Machine-learning estimates, not calculations

We ran ML-estimated r2SCAN+rVV10 on LaMg$_3$(111) [Fm$\bar{3}$m] covered by TaO$_2$(110) [P4$_2$/mnm] and found that its ideal work of separation (W$_{sep}$) is 2.1 J/m². We ran ML-estimated r2SCAN+rVV10 on I4/mmm In(110) on Pna21 MgSiN2(100) (remark: this method failed a lab check: work of separation) and found that its ideal work of separation (W$_{sep}$) is 1.1 J/m².